According to ML-r2SCAN, the (100) surface of orthorhombic CaGeO3 (Pnma) has an estimated band gap at the surface of 2.3 eV.

At the ML-r2SCAN level, the (112) surface of tetragonal barium manganese zinc sulfide BaMn3Zn3S10 (I4/mmm) shows an estimated band gap at the surface of 0.0 eV.

At the ML-r2SCAN level, the (131) surface of orthorhombic strontium hafnium oxide Sr3HfO5 (Pmc21) shows an estimated band gap at the surface of 2.7 eV.

According to ML-r2SCAN, the (010) surface of IrPtP4 (P21/c) has an estimated band gap at the surface of 0.2 eV.

At the ML-r2SCAN level, the (010) surface of monoclinic K2Rb2Ag2H12IrRh (Cm) shows an estimated band gap at the surface of 2.2 eV.

At the ML-r2SCAN level, the (010) surface of orthorhombic calcium lead tin selenide Ca2PbSnSe4 (Imm2) shows an estimated band gap at the surface of 0.9 eV.

According to ML-r²SCAN+U, the (010) surface of monoclinic CoSr2SbO6 (P21/c) has an estimated band gap at the surface of 1.2 eV.

According to ML-r2SCAN, the (01-120) surface of ZnAlSbSe (R3m) has an estimated band gap at the surface of 0.8 eV.